Estimated by a model fitted to DFT

monoclinic ZrO₂, Fᵢ–In_Zr center by ML-HSE06 -> Eb (isolated defects minus complex) for Fermi level at the host's own trapped hole's level 0.88 eV